Machine-learning estimates, not calculations

ML-HSE06 predicts that the nearest-neighbour pair of substitutional Sr on the Si site and substitutional Ge on the Hf site in zircon-type HfSiO4 has a binding energy of the complex formed via Ge_Hf(0) + Sr_Si(-2) → Ge_Hf–Sr_Si(-2) of 1.09 eV. surrogate HSE06 gives one Cr atom in an interstitial position next to substitutional Ba on the Ge site in quartz-type GeO2 a binding energy at E_F = the conduction band's bottom of 1.15 eV.